Predictions of a model fitted to DFT for possibly hypothetical materials (not simulated directly).

## Ba3Sr3Lu4In4O18 (Fmmm), (133) surface
ML-r²SCAN results
surface energy σ: 1.16 J m⁻²

## CrGa3N4 (P-43m), neutral Cr vacancy, Cr-rich regime
ML-r2SCAN+rVV10 results
formation energy: 4.66 eV

## InNaK2N2 (P-1)
ML-r2SCAN+rVV10, quasi-harmonic to first order results
direction-averaged linear expansion coefficient αL(300 K) computed with the r2SCAN functional: 22.4 10⁻⁶/K

## MgCa2GeS4 (P3m1)
ML-r²SCAN results
G: 33.2 GPa

## Al2CdMgGeTe3 (P2_1), carriers: holes
ML-HSE06 with spin-orbit coupling where it matters, averaged at 300 K, over all directions results
direction-averaged hole mass from HSE06: 0.57 m₀

## Co3Se2 (R32)
ML-r²SCAN results
remark: without LO-TO splitting
highest-frequency Γ mode without LO–TO splitting: 268 cm-1

## Na2H2P2O7·6H2O (C2/c)
ML-r2SCAN+rVV10 results
formation enthalpy: -1.52 eV atom⁻¹

## CuAg2YF8 (P-1)
ML-r²SCAN results
unscreened plasma frequency: 0.72 eV

## amorphous S84K16 oxide
ML-r2SCAN with HSE06's shift results
remark: a learned potential made the glass; this method failed a lab check
predicted optical gap E_opt from Tauc extrapolation: 6.29 eV

## P-3m1 CaMg2As2(0001) on P42/mnm Bi2MgO6(100)
ML-r2SCAN+rVV10 results
remark: this method failed a lab check
work of interfacial separation: 2.95 J m⁻²

## amorphous La68Zr23Hf9 oxide
ML-r²SCAN results
remark: a learned potential made the glass
static relative permittivity: 25.5

## I4/mmm WSi2(110) on Pa-3 FeS2(100)
ML-r2SCAN+rVV10 with HSE06 band edges results
remark: this method failed a lab check
Schottky barrier Φn: 0.41 eV

## Pmn21 Cu2CdSiSe4(010) on Fd-3m ZnCr2O4(110)
ML-r2SCAN+rVV10 results
remark: this method failed a lab check
work of interfacial separation: 0.83 J m⁻²

## Rb2CaP2O6 (R-3m), (0001) surface
ML-r²SCAN results
ionization energy: 4.04 eV

## Mo3NbHf2 (R-3m), (0001) surface plane
ML-r²SCAN results
workfunction: 3.16 eV

## junction between AlAsSb (Sb fraction 0.4375) and InP, pseudomorphic on GaAs(001)
ML-HSE06 + SOC results
remark: this method failed a lab check
CBM of InP relative to AlAs0.5625Sb0.4375: -0.24 eV